Machine-learning estimates for known or invented materials

Within ML-r²SCAN, amorphous Zr72Bi28 oxide (remark: a learned potential made the glass) is found to have an εs of 25.4. Within an ML model of a dielectric-dependent hybrid with spin–orbit coupling, the interface of SrHfO3 with NaSb0.75Ta0.25O3 on PrScO3(001) (remark: this method failed a lab check) is found to have a valence band discontinuity ΔEv (positive if higher in the first layer) of -0.03 eV. Within ML-r2SCAN+rVV10, Hf2NbIn in Cmcm is found to have a modulus of elasticity in shear of 53 GPa. Within ML-r²SCAN, TiV6Mo2 in C2/m, monoclinic is found to have a bulk modulus B of 178 GPa. Within ML-HSE06, MoCo2C2 in P-6m2, hexagonal is found to have an estimated band gap Eg of 0.00 eV. TmPdSn in Pnma was studied in ML-r²SCAN, where its formation energy equals -0.98 eV/atom. MgFe(CO3)2 in P-1 was studied in ML-r2SCAN+U, where its formation energy equals -1.98 eV/atom. Within ML-r2SCAN with HSE06 band edges, a vacant F site in Na2CaMgF6 in P21/c, monoclinic (remark: further charges may be stable) is found to have a (0/+1) defect level above the top of the valence band of 7.41 eV. O migration by the vacancy mechanism in Li2TeO4 in P4122 (charge: -2, path: the easiest) was studied in ML-r2SCAN on a learned potential's paths, where its diffusion barrier equals 0.70 eV. a Dy2S3O12(100) slab in Pbcn, orthorhombic (from the bulk band edges) was studied in ML-r²SCAN (remark: 4f levels left out), where its ionization potential (IP) equals 8.56 eV. a Fr5Cs10Se6I3(112) slab in I4/mcm, tetragonal was studied in ML-r²SCAN, where its ionization potential (IP) equals 2.70 eV. Zn9Pb3Li6Sn6As2Se32 in P1, triclinic was studied in ML-r²SCAN, where its formation energy equals -0.68 eV/atom.